Estimates for ideal, clean interfaces

According to estimated r2SCAN+rVV10, cubic vanadium (100)/tetragonal Gd2BiO2 (103) has a work of separation of 2.5 J/m².
At the estimated r2SCAN+rVV10 level, tetragonal NbIr (101)/rhombohedral LaCuO2 (01-12) (remark: this method failed a lab check: work of separation) shows a work of separation of 1.9 J/m².
At the estimated r2SCAN+rVV10 level, Pm-3m Sr3SnO(110) on Fm-3m Na2Te(110) (remark: this method failed a lab check: work of separation) shows a work of separation of 0.6 J/m².
At the estimated r2SCAN+rVV10 level, the tantalum (110)–C-ended tungsten carbide (0001) (tungsten carbide structure) interface (remark: this method has passed no lab check, and failed one on pairs that react) shows a work of separation of 8.3 J/m².